# Neural-network predictions

Y3Te2PtS in P-3m1
functional: ML-r²SCAN
unscreened Drude ħω_p: 2.69 eV

Au4Sc2Ge in R-3m
functional: ML-r²SCAN
unscreened Drude ħω_p: 4.13 eV

CsV2OSe2 in P4/mmm
functional: ML-r²SCAN
unscreened Drude ħω_p: 1.56 eV

IrZn4Rh in F-43m
functional: ML-r²SCAN
unscreened Drude ħω_p: 4.46 eV